Calculated results with some random noise added

Task: estimate the approximate HSE06 result for the 1NN complex of a vacant O site with a vacant O site in monoclinic HfO2 (P21/c) (remark: at or just beyond a band edge in HSE06).
Answer: transition level below conduction band (-3/-4) -0.9 eV